1. Sb2TeSe2 (space group R3m, rhombohedral), P interstitial defect (P_i): an ML model of the study of a defect (r²SCAN+rVV10, against HSE06's band edges) (remark: further charges may be stable) defect formation energy at mid-gap under the most favorable growth conditions 1.6 eV
2. GeVO(PO4) (space group P-1), Al on V's site, in the growth that favours it most: ML-r²SCAN with HSE06 band edges (remark: further charges may be stable) formation energy for E_F in the middle of the band gap 1.0 eV